Values estimated by a neural network for known or invented materials:

ML-DD-RSH-CAM run on Mg5BaAs4 (P-3m1), native Mg interstitial (remark: further charges may be stable) finished: (0/+) defect level above the top of the valence band = 1.5 eV
ML-r2SCAN+rVV10 with HSE06 band edges run on GeSb4S7 (P21/m), P on Ge's site (remark: further charges may be stable) finished: (0/+) defect level above the top of the valence band = 1.4 eV
ML-r2SCAN with HSE06 band edges run on YAgS2 (Pnma), interstitial S (remark: further charges may be stable) finished: (0/+) defect level above the top of the valence band = 0.4 eV
ML-HSE06 run on Ca2ZnO3 (R-3m), N incorporated on the O sublattice (remark: further charges may be stable) finished: (0/+) defect level above the top of the valence band = 1.1 eV
ML-HSE06 run on SrY4Cr2SeS9 (P-1), S on Y's site (remark: further charges may be stable) finished: (0/+) defect level above the top of the valence band = 0.7 eV
ML-HSE06 run on SnZnCuAgSe4 (I-4), Pd incorporated on the Sn sublattice (remark: further charges may be stable) finished: (0/+) defect level above the top of the valence band = 0.1 eV
ML-HSE06 run on Sn3N4 (tin(IV) nitride) (Fd-3m), Sb incorporated on the Sn sublattice (remark: further charges may be stable) finished: (0/+) defect level above the top of the valence band = 1.6 eV
ML-DD-RSH-CAM run on CdHoLiP2 (P3m1), P vacancy (remark: further charges may be stable; 4f levels left out) finished: (0/+) defect level above the top of the valence band = 1.2 eV